ML estimates for real and hypothetical materials (not simulated directly):

We ran ML-DFT (r2SCAN) on Ta$_5$Zn$_2$Ge (tantalum zinc germanide) (I4/mcm) and found that its optical absorption per unit volume of a small spherical particle in water between 700 and 1350 nm is 5.0 μm²/μm³.
We ran ML-r²SCAN shifted to the HSE06 gap on Sr2MgTeO6 (I4/m) and found that its birefringence at a wavelength of 589 nm is 0.007.